| crystal | space group | case | theory | remark | defect formation energy of the 0 charge state for EF at the valence band edge [eV] |
|---|---|---|---|---|---|
| monoclinic calcium magnesium disilicate | C2/c | point defect N_O, in the growth that favours it most | ML-r²SCAN with HSE06 band edges | further charges may be stable | 2.2 |
| Ca2CuZn2P3 | P63/mmc | Ba on Ca's site, in the growth that favours it most | ML-r²SCAN with HSE06 band edges | further charges may be stable | 0.4 |
| cuspidine (Ca₄Si₂O₇F₂) | - | point defect Hᵢ, in the growth that favours it most | ML-r²SCAN with HSE06 band edges | further charges may be stable | 3.0 |
| B5As3S3 | Pmm2 | S on As's site, in the growth that favours it most | ML-r²SCAN with HSE06 band edges | further charges may be stable | 2.2 |
| cubic NbCoSb (niobium cobalt antimonide) | F4̄3m | point defect V_Sb, in the growth that favours it most | ML-r²SCAN with HSE06 band edges | further charges may be stable | 3.3 |
| rhombohedral scandium orthoborate | R3̄c | point defect Mg_Sc, in the growth that favours it most | ML-r²SCAN with HSE06 band edges | further charges may be stable | 1.9 |
| monoclinic PAsSr₃ | P2/m | point defect As_P, in the growth that favours it most | ML-r²SCAN+rVV10 with HSE06 band edges | further charges may be stable | 0.1 |
| rhombohedral LaBaLiTeO₆ | R3 | point defect Li_La, in the growth that favours it most | ML-r²SCAN with HSE06 band edges | further charges may be stable | 3.4 |
| orthorhombic calcium zirconium selenide | Pnma | point defect Seᵢ, in the growth that favours it most | ML-r²SCAN with HSE06 band edges | further charges may be stable | 1.5 |
| cubic ScAuSn intermetallic | F4̄3m | tin-site vanadium, in the growth that favours it most | ML-r²SCAN with HSE06 band edges | further charges may be stable | 1.6 |
| monoclinic SnAgB₅O₉ | P2₁/m | point defect V_B, in the growth that favours it most | ML-r²SCAN with HSE06 band edges | further charges may be stable | 4.2 |
| monoclinic gallium sesquioxide | C2/m | point defect Ni_Ga, in the growth that favours it most | ML-r²SCAN with HSE06 band edges | further charges may be stable | 1.2 |